ML-r2SCAN+rVV10 gives the MgTa2O6(100)/PdF4(100) interface (remark: this method failed a lab check) an ideal work of separation (W_sep) of 1.45 J m-2. ML-r2SCAN+rVV10 predicts that the CaO(100)/MgGeAs2(100) interface (remark: this method failed a lab check) has an ideal work of separation (W_sep) of 0.74 J m-2. ML-r2SCAN+rVV10 gives the Cu(111)/HfGeO4(001) interface (remark: this method failed a lab check) an ideal work of separation (W_sep) of 0.85 J m-2. ML-r2SCAN+rVV10 predicts that I4/mmm Bi2O2Se(103) on I-42m Zr3GeO8(101) (remark: this method failed a lab check) has an ideal work of separation (W_sep) of 1.45 J m-2. ML-r2SCAN+rVV10 gives the NaH(100)/BaB2Se6(001) interface (remark: this method failed a lab check) an ideal work of separation (W_sep) of 0.17 J m-2. ML-r2SCAN+rVV10 gives the PdCoO2(0001)/CuAl2(211) interface (remark: this method failed a lab check) an ideal work of separation (W_sep) of 5.54 J m-2. ML-r2SCAN+rVV10 gives the LaP(100)/CaTe(100) interface (remark: this method failed a lab check) an ideal work of separation (W_sep) of 0.65 J m-2. ML-r2SCAN+rVV10 gives the CuScS2(11-20)/Mg(0001) interface (remark: this method failed a lab check) an ideal work of separation (W_sep) of 0.88 J m-2. ML-r2SCAN+rVV10 predicts that the BaF2(110)/SnSb2Te4(0001) interface (remark: this method failed a lab check) has an ideal work of separation (W_sep) of 0.24 J m-2. ML-r2SCAN+rVV10 predicts that the LaSe(100)/FeSn2(110) interface (remark: this method failed a lab check) has an ideal work of separation (W_sep) of 1.46 J m-2. ML-r2SCAN+rVV10 gives Pnma ZrPtGe(001) on R-3m RbHoO2(10-14), fit 2 (remark: this method failed a lab check) an ideal work of separation (W_sep) of 1.28 J m-2. ML-r2SCAN+rVV10 gives the Cu(100)/CaGeN2(001) interface (remark: this method failed a lab check) an ideal work of separation (W_sep) of 2.08 J m-2. ML-r2SCAN+rVV10 gives the HfW2(111)/SrN6(113) interface (remark: this method failed a lab check) an ideal work of separation (W_sep) of 3.43 J m-2. ML-r2SCAN+rVV10 gives the CoPt(101)/GaSb(100) interface (remark: this method failed a lab check) an ideal work of separation (W_sep) of 2.32 J m-2. ML-r2SCAN+rVV10 gives the MoSi2(001)/NaCl(100) interface (remark: this method failed a lab check) an ideal work of separation (W_sep) of 0.32 J m-2. ML-r2SCAN+rVV10 gives the TaVO5(100)/BaS(100) interface (remark: this method failed a lab check) an ideal work of separation (W_sep) of 0.38 J m-2. ML-r2SCAN+rVV10 predicts that the YPd3(100)/Cu(110) interface, fit 2 (remark: this method failed a lab check) has an ideal work of separation (W_sep) of 3.34 J m-2. ML-r2SCAN+rVV10 predicts that the AlF3(10-14)/ZrGeTe4(010) interface (remark: this method failed a lab check) has an ideal work of separation (W_sep) of 0.22 J m-2. ML-r2SCAN+rVV10 gives the TaO2(100)/LaSb(100) interface (remark: this method failed a lab check) an ideal work of separation (W_sep) of 0.99 J m-2. ML-r2SCAN+rVV10 gives the SrMg(100)/YCuO2(11-20) interface (remark: this method failed a lab check) an ideal work of separation (W_sep) of 1.50 J m-2. ML-r2SCAN+rVV10 predicts that the IrSi(101)/Zr5Te6(11-20) interface (remark: this method failed a lab check) has an ideal work of separation (W_sep) of 2.23 J m-2. ML-r2SCAN+rVV10 predicts that the Pt2Si(101)/BaO2(001) interface (remark: this method failed a lab check) has an ideal work of separation (W_sep) of 0.83 J m-2. ML-r2SCAN+rVV10 predicts that the PrHg(100)/WC(10-10) interface (remark: this method failed a lab check) has an ideal work of separation (W_sep) of 3.58 J m-2. ML-r2SCAN+rVV10 predicts that the ScAlCO(01-12)/Mo2N(001) interface, fit 3 (remark: this method failed a lab check) has an ideal work of separation (W_sep) of 2.25 J m-2. ML-r2SCAN+rVV10 gives the hexagonal CdS(11-20)/SiC2N4(110) interface (remark: this method failed a lab check) an ideal work of separation (W_sep) of 0.33 J m-2. ML-r2SCAN+rVV10 predicts that P-3m1 Ho2O2Se(01-11) on R-3c In2O3(01-12) (remark: this method failed a lab check) has an ideal work of separation (W_sep) of 1.52 J m-2. ML-r2SCAN+rVV10 gives the TiSi2(010) (Cmcm)/Ba2SnO4(001) interface (remark: this method failed a lab check) an ideal work of separation (W_sep) of 1.05 J m-2. ML-r2SCAN+rVV10 gives the AgAlSe2(110)/AgSbF6(110) interface (remark: this method failed a lab check) an ideal work of separation (W_sep) of 0.86 J m-2. ML-r2SCAN+rVV10 predicts that the RuAl(100)/NaNO3(10-11) interface, fit 2 (remark: this method failed a lab check) has an ideal work of separation (W_sep) of 1.81 J m-2. ML-r2SCAN+rVV10 predicts that the SnSe2(0001)/ZnGeAs2(100) interface (remark: this method failed a lab check) has an ideal work of separation (W_sep) of 0.45 J m-2. ML-r2SCAN+rVV10 predicts that Fm-3m YH2(110) on Cmcm BaCu4S3(010), fit 2 (remark: this method failed a lab check) has an ideal work of separation (W_sep) of 1.27 J m-2. ML-r2SCAN+rVV10 predicts that the Li(110)/Mg2NF(001) interface (remark: this method failed a lab check) has an ideal work of separation (W_sep) of 0.87 J m-2.